Estimated by a model fitted to DFT

1. ZrRh₃(100)/Mo₂B(001): ML-estimated r2SCAN+rVV10 work of separation 5.9 J/m²
2. Ag(001) on B-ended MoB2(0001) (rhombohedral MoB2 structure): ML-estimated r2SCAN+rVV10 (remark: this method has passed no lab check, and failed one on pairs that react) work of separation 2.3 J/m²
3. ZrSe₃(001)/Cu₂ZnSnS₄(001): ML-estimated r2SCAN+rVV10 work of separation 0.4 J/m²
4. IrO₂(100)/ZnSe₂(110): ML-estimated r2SCAN+rVV10 (remark: this method failed a lab check: work of separation) work of separation 1.6 J/m²
5. Zr(101̄1)/BaPd(010): ML-estimated r2SCAN+rVV10 work of separation 1.8 J/m²
6. MnAl(001)/ZrGe₂(001): ML-estimated r2SCAN+rVV10 work of separation 3.1 J/m²
7. CoSi₂(110)/NiBr₂(0001): ML-estimated r2SCAN+rVV10 (remark: this method failed a lab check: work of separation) work of separation 0.4 J/m²
8. Lu(101̄0)/NbB(010): ML-estimated r2SCAN+rVV10 work of separation 3.8 J/m²
9. AgMg(110) on KMgF3(110) (cubic perovskite structure): ML-estimated r2SCAN+rVV10 (remark: this method failed a lab check: a work of adhesion's change between two substrates) work of separation 0.7 J/m²
10. C2/m CoGe(110) on Fm-3m Pt(111): ML-estimated r2SCAN+rVV10 work of separation 3.9 J/m²
11. ThTe(111)/hexagonal GaN(101̄0): ML-estimated r2SCAN+rVV10 (remark: this method failed a lab check: work of separation) work of separation 2.5 J/m²
12. TiAl₃(112)/NaHoS₂(0001): ML-estimated r2SCAN+rVV10 (remark: this method failed a lab check: work of separation) work of separation 0.5 J/m²
13. CuZn(110) on top of ε-TaN-structured TaN(112̄0): ML-estimated r2SCAN+rVV10 (remark: this method has passed no lab check, and failed one on pairs that react) work of separation 1.9 J/m²
14. Ti(101̄1)/Zr(0001): ML-estimated r2SCAN+rVV10 work of separation 3.9 J/m²
15. PbSe(111)/BaMg₂P₂(0001): ML-estimated r2SCAN+rVV10 work of separation 0.8 J/m²
16. YGe(001)/HgPo(100): ML-estimated r2SCAN+rVV10 work of separation 1.5 J/m²
17. Pm-3m Sr3SnO(100) on Aea2 Si2CN4(100): ML-estimated r2SCAN+rVV10 (remark: this method failed a lab check: work of separation) work of separation 1.8 J/m²
18. PtSi(101)/BaMg₂Sb₂(0001): ML-estimated r2SCAN+rVV10 (remark: this method failed a lab check: work of separation) work of separation 1.6 J/m²
19. Nb₅Ge₃(101)/Cs₂PtC₂(101̄0): ML-estimated r2SCAN+rVV10 (remark: this method failed a lab check: work of separation) work of separation 0.9 J/m²
20. P4/mbm Ta3B2(110) on Fm-3m Au(111): ML-estimated r2SCAN+rVV10 work of separation 4.2 J/m²
21. TiAl(101) on top of VSi-terminated V₃Si(001): ML-estimated r2SCAN+rVV10 (remark: this method has passed no lab check, and failed one on pairs that react) work of separation 4.2 J/m²
22. BAsO₄(100)/BaS(100): ML-estimated r2SCAN+rVV10 work of separation 0.5 J/m²
23. Pm-3m BaMoO3(111) on Pnma BaBr2(001): ML-estimated r2SCAN+rVV10 (remark: this method failed a lab check: work of separation) work of separation 0.9 J/m²
24. tetragonal YSi₂(001)/YPt₃(110): ML-estimated r2SCAN+rVV10 work of separation 4.5 J/m²